BaSrSb2As2 (Pm) was studied in ML-r²SCAN+rVV10, where its estimated bandgap equals 0.00 eV.